Approximate values from a learned model for real and hypothetical materials (not first-principles results):

[ML-r²SCAN] SrSiN2 (P212121), (100) surface: surface energy γ = 1.52 J m-2
[ML-r²SCAN] Cs2PtSe2 (Immm): mh = 1.24 mₑ